Surrogate-model predictions

CuS(0001) [P6$_{3}$/mmc] deposited on Rh(111) [Fm-3m] by estimated r²SCAN+rVV10 -> work of interfacial separation 2.3 J/m2
Ca$_{2}$Ta$_{2}$O$_{7}$(100) [Fd-3m] deposited on Sr$_{3}$GeO(010) [Pnma] by estimated r²SCAN+rVV10 -> work of interfacial separation 2.5 J/m2